Output of a DFT surrogate for real and hypothetical materials

Crystal  Symmetry  Case  Functional  Remark  Result
non-crystalline Y₀.₆Al₀.₃₂Si₀.₀₅Ti₀.₀₃O₁.₅₄  -  -  ML-r²SCAN  a learned potential made the glass  static dielectric constant ε0 14.9
triclinic SnBeTl₂F₆  #1  -  ML-r²SCAN  -  electron effective mass 0.85 m_e
CdAsSe  Pnma  (100) surface  ML-r²SCAN  -  ionization potential (IP) 5.12 eV
Ba₄Sb₂O (001) (I4/mmm) on top of LaYO₃ (100) (Pnma)  -  -  ML-r2SCAN+rVV10  this method failed a lab check  interfacial work of separation 0.79 J/m2
non-crystalline P₀.₃₄Ga₀.₃₄La₀.₃₂O₁.₈₄  -  -  ML-r²SCAN  a learned potential made the glass  static dielectric constant ε0 11.9
non-crystalline Na₀.₃₃Sn₀.₃₃In₀.₁₈Zn₀.₁₆O₁.₂₅₅  -  -  ML-r2SCAN+rVV10  a learned potential made the glass  mass per unit volume 5.50 g cm⁻³
hexagonal Pd₃Cu₂Ca₁₀F₃₀  #190  evaluated at temperature T = 300 K  ML-r2SCAN+U  -  isotopically pure lattice thermal conductivity 1.31 W m⁻¹ K⁻¹
β-Al0.75In0.5Ga0.75O3/β-Al1.5In0.25Ga0.25O3 on β-Al0.75Ga1.25O3(001)  -  -  an ML model of a dielectric-dependent hybrid with spin–orbit coupling  this method failed a lab check  ΔEv (β-Al₀.₇₅In₀.₅Ga₀.₇₅O₃ relative to β-Al₁.₅In₀.₂₅Ga₀.₂₅O₃) 0.46 eV
double perovskite OsNiLa₂O₆  -  -  ML-HSE06  -  estimated electronic band gap 1.63 eV
ZnFeTc2O6  P1  -  ML-r2SCAN+U  without LO-TO splitting  highest-frequency Γ mode without LO–TO splitting 681 cm^-1
Si (001)–Ni₅Ga₃ interface, with C segregation  -  -  ML-r²SCAN  -  energy per unit interface area 0.64 J/m2
Na₂O (110) (Fm3̄m)/MgH₂ (100) (P4₂/mnm) heterointerface  -  -  ML-r2SCAN+rVV10 with HSE06 band edges  -  ΔEv (Na₂O relative to MgH₂) 0.06 eV